Estimates, from a fitted model

For each compound: ML-estimated Debye temperature [kelvins]; ML-estimated atomic volume Ω [Å³]
MoPdGe (F-43m) | 322 14.9
In2Fe | 261 18.8
LiYSn | 322 23
Zn2InPN4 (Pmn21) | 538 11.5
ScInF6 | 315 15.4
Ce3SnO | 226 25
K2Hg3Se4 | 137 29
TiPbPt | 252 20
monoclinic Dy3Tl4Pb4 (C2/m, #12) | 139 27
Tl0.92Rb0.08Br | 116 34
SrB3Au | 436 13.2
ErPt2B2C | 332 12.6
CuPHf | 358 14.9
TmAl2Ga2 | 297 18.7
C15H8.8Br2.2 | 235 11.7
Y2Rh2Ge | 266 19.6
Zr0.989Ti0.01W0.001C0.932 | 704 13.2
CaCuP2 | 381 18.0
orthorhombic GaSiMo (Cmcm, #63) | 516 14.4
Li2S3O2 | 324 16.8
Zr3Sb | 213 22
Sr2Zn2BaAs2O2 | 272 20
LuCoSi5 | 492 15.5
Hf3Rh | 174 19.9